Estimated by a model fitted to DFT

monoclinic HfO2, 1NN complex of the Na-on-Hf substitution with the Y-on-Hf substitution by ML-HSE06 (remark: shallow levels aren't counted) -> ε(+1/0) referenced to the valence band edge 0.49 eV